Compound & Space group & System & Functional & Remark & Result \\
\hline
MoS$_{2}$ monolayer with an amorphous Ga$_{2}$Si$_{2}$O$_{7}$ overlayer & - & - & ML-r2SCAN with hybrid band edges & a learned potential made the glass; this method failed a lab check & electron barrier 1.3 eV \\
MnCo4Ru5 & P1 & - & ML-r²SCAN & - & shear modulus 116 GPa \\
Ba$_{3}$SbN & Cmcm, #63 & - & ML-r²SCAN & - & estimated band gap 0.6 eV \\
amorphous SiO$_{2}$–HfO$_{2}$ dielectric stack incorporating a layer of Mo–Ta–O with cation fractions of 75% Mo and 25% Ta & - & - & ML-r²SCAN & a learned potential made the glass; this method failed a lab check; the HfO2 is largely crystalline & threshold shift -0.27 V \\
LaRhBi$_{2}$(100) & I4/mmm, #139 & - & ML-r2SCAN+rVV10 & - & work function 3.7 eV \\
ScSnTe4 & Cmc21 & (010) surface & an ML model of the study of adsorption in HSE06+D4 (starting from r2SCAN+rVV10's structures) & - & adsorption energy of CO by HSE06+D4 -0.2 eV \\
CrNiP$_{2}$ & Imm2, #44 & - & ML-r²SCAN & - & estimated band gap 0.0 eV \\
Os$_{4}$Ga$_{13}$(010) & C2/m, #12 & - & ML-r²SCAN & - & work function 4.5 eV \\
ZnI$_{2}$Cl & C2, #5 & - & ML-HSE & - & estimated band gap 2.6 eV \\
AlO(NO$_{3}$) & P-1, #2 & - & ML-r2SCAN, quasi-harmonic to first order & - & mean linear thermal expansion at 300 K by r2SCAN 19 10⁻⁶/K \\
scandium orthoniobate (ScNbO$_{4}$) & Pnc2, #30 & - & ML-r²SCAN & - & static dielectric constant 26 \\
MgMnAs & P-62m, #189 & - & ML-r²SCAN & - & formation energy -0.5 eV per atom \\
C$_{22}$H$_{36}$N$_{2}$Hf$_{8}$S$_{2}$ & P-1, #2 & - & ML-r2SCAN+rVV10 & - & hole mass 7 m_e \\
VRh$_{3}$ contact on O-terminated diamond(111) & - & - & ML-r²SCAN & - & interface energy -3.0 J/m² \\
WSSe monolayer (Se side down) in contact with PdTe$_{2}$ & - & - & ML-r2SCAN+rVV10 with HSE06 band edges & this method failed a lab check & electron barrier 1.4 eV \\
RbTlCr$_{2}$Cd$_{2}$Cl$_{12}$ & C2, #5 & - & ML-r2SCAN+rVV10 & - & hole mass 11 m_e \\
lanthanum tritelluride (LaTe$_{3}$) & Cmcm, #63 & paired Te-on-La and La-on-Te antisites, charge: 0 & ML-r2SCAN+rVV10 & - & energy to exchange two nearby atoms 2.4 eV \\
Y$_{8}$Rh$_{4}$B$_{19}$ & P-3m1, #164 & neutral missing Y atom (VY), yttrium-rich environment & ML-r²SCAN & - & formation energy 4.1 eV \\
BePdSe$_{2}$ & P4$_{2}$/mmc, #131 & - & ML-r2SCAN and r2SCAN+rVV10 & - & static dielectric constant 11 \\
amorphous tantalum-silicon-boron (59 at.% Ta, 10 at.% Si and 31 at.% B) & - & - & ML-r²SCAN & a learned potential made the glass; the modulus is about 15% above a fully relaxed glass's & Young's modulus 248 GPa \\
BaPd2WAs & I4/mmm & - & ML-r²SCAN & - & formation energy -0.4 eV per atom \\
SrCe$_{2}$ZnS$_{5}$ & I4/mcm, #140 & - & ML-HSE & - & electronic permittivity 6.0 \\
Mg2ZnO3 & C2/c & (010) surface, from the bulk band edges & ML-r2SCAN+rVV10 & - & ionization potential 5.2 eV \\
SrRh$_{2}$Sb & P4/mmm, #123 & - & ML-r2SCAN+rVV10 & - & shear modulus 38 GPa \\